Learned estimates of DFT results for real and hypothetical materials (not simulated directly):

formula; symmetry; method; directionally averaged lattice thermal conductivity κ_l at 300 K for a monoisotopic composition (Peierls–Boltzmann equation, r2SCAN) [W/m·K]
tetragonal ordered Mg0.2Zn0.8Te; No. 119; ML-r2SCAN+rVV10; 12